Estimates, from a fitted model

For each compound: ML-estimated bandgap [eV]; ML-estimated Debye temperature [K]; ML-estimated bulk modulus K [GPa]; ML-estimated static permittivity
KRhI3: 1.24 119 17 8.3
Sn0.8Ti0.2O2: 3.71 581 200 19.1
Dy0.9Eu0.1FeO3: 2.07 482 180 27.5
Ga5KSe8: 2.55 213 32 10.3
Cr1.6Y0.4O3: 2.83 638 210 15.0
ZnCu1.77Ag0.23SnSe4 (I-4): 0.98 240 59 12.3
Eu0.96Ba0.04Ga2Te4: 1.19 168 27 12.9
Cu3NbS3.89Se0.11 (P-43m): 2.54 290 44 6.2